Rough figures, taken from calculations and perturbed at random.

In this work, the binding energy E<sub>b</sub> for neutral pair from neutral constituents (positive = bound) for a Nb–F defect pair (Nb<sub>Ti</sub>–F<sub>O</sub>) in rutile titanium dioxide (P4<sub>2</sub>/mnm) (remark: sensitive to the host's soft mode) at the approximate HSE06 hybrid DFT level is about -0.49 eV.
Approximate HSE06 hybrid DFT predicts the binding energy E<sub>b</sub> for neutral pair from neutral constituents (positive = bound) for a N–F defect pair (N<sub>i</sub>–F<sub>O</sub>) in monoclinic hafnium oxide (P2<sub>1</sub>/c) (remark: F_O–N_i can rearrange into a lower defect; N_i can rearrange into a lower defect) to be about 3.54 eV.
Using approximate HSE06 hybrid DFT, we find that the binding energy E<sub>b</sub> for neutral pair from neutral constituents (positive = bound) for a Hf–Hf defect pair (Hf<sub>Zr</sub>–Hf<sub>Zr</sub>) in monoclinic zirconia (P2<sub>1</sub>/c) is about -0.19 eV.
The binding energy E<sub>b</sub> for neutral pair from neutral constituents (positive = bound) that approximate HSE06 hybrid DFT assigns to a Si–B defect pair (Si<sub>Al</sub>–B<sub>Al</sub>) in 2H-aluminum nitride is 0.01 eV.
For the binding energy E<sub>b</sub> for neutral pair from neutral constituents (positive = bound) of a Be–Be defect pair (Be<sub>Ga</sub>–Be<sub>Ga</sub>) in zinc-blende gallium antimonide, approximate HSE06 hybrid DFT yields about 0.00 eV.
Checked the approximate HSE06 hybrid DFT binding energy E<sub>b</sub> for neutral pair from neutral constituents (positive = bound) for Li on Ga's site next to interstitial H in wurtzite GaN (P63mc) and got about 4.65 eV.
Going by approximate HSE06 hybrid DFT, the binding energy E<sub>b</sub> for neutral pair from neutral constituents (positive = bound) for a Zr–Zn defect pair (Zr<sub>Al</sub>–Zn<sub>Al</sub>) in alpha-alumina should be 5.91 eV.
What does approximate HSE06 hybrid DFT give for the binding energy E<sub>b</sub> for neutral pair from neutral constituents (positive = bound) of As on Ge's site next to Sb on Ge's site in diamond-cubic Ge (Fd-3m)? about -0.11 eV.
For a Sn–N defect pair (Sn<sub>In</sub>–N<sub>O</sub>) in bixbyite indium oxide (Ia-3), the binding energy E<sub>b</sub> for neutral pair from neutral constituents (positive = bound) expected from approximate HSE06 hybrid DFT is 1.19 eV.
The value we adopt for the approximate HSE06 hybrid DFT binding energy E<sub>b</sub> for neutral pair from neutral constituents (positive = bound) of a Sn–B defect pair (Sn<sub>Ga</sub>–B<sub>Ga</sub>) in zinc-blende gallium arsenide is 0.19 eV.
Approximate HSE06 hybrid DFT binding energy E<sub>b</sub> for neutral pair from neutral constituents (positive = bound) for Mg on Ga's site next to a vacancy of As in zinc-blende GaAs (F-43m) (remark: v_As can rearrange into a lower defect): about 1.6 eV.
When In on Si's site next to interstitial Cr in diamond cubic Si (Fd-3m) is treated with approximate HSE06 hybrid DFT, the binding energy E<sub>b</sub> for neutral pair from neutral constituents (positive = bound) is 1.33 eV.
